In place of calculations or measurements, all entries below give a machine-learned model's estimate of what the named method would yield. Some random noise has been added.

The entry for the complex formed by a H interstitial and a Mn interstitial (H_i–Mn_i) in monoclinic HfO2 records the estimated HSE06 hybrid DFT binding energy (positive if they attract) (between neutral defects) as 1.12 eV.
This section concerns an overlayer of cobalt (0001) on yttrium oxyfluoride (0001) (rhombohedral oxyfluoride structure) with Cl at 1/4 monolayer coverage at the buried interface (remark: not checked against measurements), whose interfacial work of separation (both surfaces relaxed, impurity retained by the one that binds it more strongly) in estimated r2SCAN meta-GGA is 0.1 J/m².
For the segregation energy for a single S atom replacing Ge placed at the gadolinium monosilicide-on-germanium (110) interface (remark: an idealized interface), the estimated r2SCAN meta-GGA value is about -5.2 eV.
Method: estimated HSE06 hybrid DFT; property: binding energy (neutral pair relative to its separate neutral parts, positive if bound); structure: a complex of Sb at a site normally held by Mo and a vacancy on the Te sublattice at nearest-neighbour separation in 1L-MoTe₂; value: 1.9 eV.
The predicted pairing energy for neutral pair from neutral constituents (isolated defects minus complex) for a zirconium-vacancy complex in diamond-cubic Ge (Fd$\bar{3}$m), using estimated HSE06 hybrid DFT, is 2.55 eV.
[estimated HSE06 hybrid DFT] The binding energy of the complex (positive if bound) for neutral pair from neutral constituents for the Fe_i-Zr_i associate in Si is about 1.30 eV.
Turning to S on O's site next to interstitial Cu in rutile GeO2 (P42/mnm), the estimated HSE06 hybrid DFT pairing energy (energy released on pairing) for neutral defects amounts to about 0.4 eV.
Q: What is the estimated r2SCAN meta-GGA relaxed adhesion energy (work per area to split the interface, minimized over which surface keeps the impurity) for strontium (111) on Ta-ended ditantalum nitride (101̄1) (ε-Fe2N structure) with 9.4 atoms of B per square nanometre where the two meet (remark: not checked against measurements)? A: about 2.6 J/m².
This section concerns the (Ag_i + Ti_Si) complex in 4H-silicon carbide, whose complex binding energy for neutral pair from neutral constituents (positive = bound) in estimated HSE06 hybrid DFT is 2.4 eV.
The estimated r2SCAN meta-GGA interface segregation energy (referenced to the dopant inside the semiconductor, negative if the best interface site attracts it) for one F atom in an interstitial position at the interface between Pt₃Sn and silicon (001) (remark: an idealized interface) is about -1.6 eV.
Going by estimated HSE06 hybrid DFT, the E_bind (neutral defects, energy released on pairing) for the N–Ti complex (N_i–Ti_i) in C (Fd-3m, #227) should be 5.9 eV.
With exchange and correlation described by estimated HSE06 hybrid DFT, the binding energy (energy cost of separating the pair) for neutral pair from neutral constituents for a vacancy next to Cu at an interstitial site in silicon-I is about 3.6 eV.
Note that the estimated HSE06 hybrid DFT pair binding energy (neutral defects, energy released on pairing) for the niobium–sulfur complex (Nb_i–S_i) in α-quartz GeO2 is 3.4 eV.
For the segregation energy per atom (most stable interface position minus a position inside the semiconductor) of CuZn on germanium (001) with N on the Ge sublattice at the interface (remark: an idealized interface), estimated r2SCAN meta-GGA yields about -1.4 eV.
For the work of separation (relaxed separated slabs minus the joined interface, per unit area, with the impurity on its preferred side) for the iron (110)-on-titanium nitride (001) (rock salt structure) interface carrying Si at 5.6 atoms per nm² (remark: this method has passed no lab check, and failed one on pairs that react), the estimated r2SCAN+rVV10 value is about 2.0 J/m².
We report the estimated r2SCAN meta-GGA relaxed separation work (lower of the values for leaving the impurity on the film or on the substrate) for the ruthenium (0001)/lithium aluminate (100) (γ-LiAlO2 structure) stack with Si at a coverage of 1/4 ML between the layers (remark: not checked against measurements) as 0.8 J/m².
